At the ML model of a learned potential level, gallium-arsenic-antimony-selenium glass (6 at.% Ga, 5 at.% As, 18 at.% Sb and 71 at.% Se) shows a specific mass of 4.82 g/cm³.

At the ML-r2SCAN meta-GGA level, Ir3Pb on an Al2O3 substrate (remark: a learned potential made the glass; this method failed a lab check) shows a gate electrode EWF of 4.43 eV.

According to ML-r2SCAN+rVV10, trigonal Ti2CoBi (No. 164) has an enthalpy of formation of -0.23 eV per atom.

At the ML-r2SCAN with HSE06 band edges level, an O vacancy defect (VO) in orthorhombic Rb2MnO4 (No. 62) (growth conditions giving the lowest defect formation energy) (remark: further charges may be stable) shows a defect formation enthalpy with the Fermi energy at midgap of 0.53 eV.

At the ML-r2SCANh level, SrPdSe3 (Pnma) shows a predicted E_gap of 0.50 eV.

According to ML-r2SCAN meta-GGA, BeCd2CoAs4O14 (Pna21) has a r2SCAN electronic dielectric constant of 3.37.

According to ML-r2SCAN+rVV10 on a learned potential's paths, Cs vacancy (Vac_{Cs}) diffusion in monoclinic Cs3TiTe3 (No. 12) (ion charge: 3, path: the easiest) has a migration energy of 0.51 eV.

At the ML-r2SCAN meta-GGA level, monoclinic Rb2NaBiF6 (No. 12) shows a valence-band hole effective mass of 5.2 m0.

At the ML-r2SCAN meta-GGA level, Fe2Zn3GaGe4 (P-4m2) shows a modulus of rigidity (G) of 36.0 GPa.

According to ML-DFT (PBEsol), hexagonal Zr4GeC3 (No. 194) has a modulus of rigidity (G) of 131 GPa.

At the ML-r2SCAN+rVV10 level, the (11-20) surface of trigonal LiMgZnPS (No. 156) shows an ionisation energy of 4.63 eV.

According to ML-r2SCAN meta-GGA, an amorphous SiO2/HfO2 stack with an oxide layer whose cations are 75% aluminum and 25% molybdenum (remark: a learned potential made the glass; this method failed a lab check; the HfO2 is largely crystalline) has a V_t shift of 0.130 V.